Within ML-r2SCAN, CeHfInSn2Au [P4mm] is found to have a ħω_p of 3.09 eV.

Ca2Pd4AuGa3 [P-4m2, No. 115] was studied in ML-r2SCAN, where its ħω_p equals 4.75 eV.

MgIn2Pd8 [C2/m, No. 12] was studied in ML-r2SCAN, where its ħω_p equals 4.72 eV.

YGa2Al4 [Pnma] was studied in ML-r2SCAN, where its ħω_p equals 4.33 eV.

Cu3FeO6 [Ia-3] was studied in ML-r²SCAN+U, where its ħω_p equals 1.27 eV.

WFe3Pt12 [P4/mmm, No. 123] was studied in ML-r2SCAN, where its ħω_p equals 2.76 eV.

Within ML-r2SCAN, YHfZn4Si3Ge [P1, No. 1] is found to have a ħω_p of 3.91 eV.

Mg3Al6V4Ga15Co6 [Immm, No. 71] was studied in ML-r2SCAN, where its ħω_p equals 1.83 eV.

Within ML-r2SCAN, Mg4TaRh5 [P4/mmm, No. 123] is found to have a ħω_p of 4.28 eV.

Within ML-r2SCAN, Y4SiSe3 [Pm-3m] is found to have a ħω_p of 4.33 eV.

SrAlF [P21/m] was studied in ML-r²SCAN+rVV10, where its ħω_p equals 2.11 eV.

Within ML-r2SCAN, Ta12VSn3 [Pmmm, No. 47] is found to have a ħω_p of 2.51 eV.

Within ML-r2SCAN, ScNi4Sn3 [I4/mmm, No. 139] is found to have a Drude plasma frequency calculated with r2SCAN of 4.13 eV.

Within ML-r2SCAN, V2Al8Au [C2/m, No. 12] is found to have a ħω_p of 2.72 eV.

Within ML-r²SCAN+rVV10, Ba3P [R-3m, No. 166] is found to have a ħω_p of 1.30 eV.

Within ML-r2SCAN, IrPd9In2 [P4/mmm, No. 123] is found to have a ħω_p of 3.35 eV.

Within ML-r2SCAN, CaSn [Pmmn, No. 59] is found to have a ħω_p of 2.53 eV.

Sr2Pd2In [Immm, No. 71] was studied in ML-r2SCAN, where its ħω_p equals 4.09 eV.

LaZn15Co4Ir3 [I4/mmm, No. 139] was studied in ML-r2SCAN, where its ħω_p equals 2.86 eV.

Within ML-r2SCAN, Sr2GeSbPd4 [R-3m, No. 166] is found to have a ħω_p of 4.36 eV.

Within ML-r2SCAN, NiAu2Ga6 [C2/m, No. 12] is found to have a ħω_p of 6.06 eV.

Within ML-r2SCAN, RhPd5Ir6 [Immm, No. 71] is found to have a ħω_p of 5.51 eV.

Zn3Pt5 [Cmmm, No. 65] was studied in ML-r2SCAN, where its ħω_p equals 5.23 eV.

Ta3Nb3Al2Fe [P-42m, No. 111] was studied in ML-r2SCAN, where its ħω_p equals 2.92 eV.

YIn3 [Pnma, No. 62] was studied in ML-r2SCAN, where its Drude plasma frequency calculated with r2SCAN equals 4.07 eV.

Within ML-r²SCAN+rVV10, La12P3Pt3Se4S2 [P2/m, No. 10] is found to have a ħω_p of 2.02 eV.

Within ML-r2SCAN, Sc6CoZn3 [P2_1/m, No. 11] is found to have a ħω_p of 1.45 eV.

Na2Y2Mg3Cd3Hg3 [P4/mmm, No. 123] was studied in ML-r2SCAN, where its ħω_p equals 4.78 eV.

MgBe3 [Pm-3m, No. 221] was studied in ML-r2SCAN, where its ħω_p equals 8.00 eV.

Within ML-r2SCAN, RhIrSi [F-43m] is found to have a ħω_p of 8.61 eV.

Within ML-r²SCAN+rVV10, Ca2B4PtC13 [Cm, No. 8] is found to have a ħω_p of 2.27 eV.

Within ML-r2SCAN, Na2YScSi8 [I-4m2, No. 119] is found to have a ħω_p of 3.15 eV.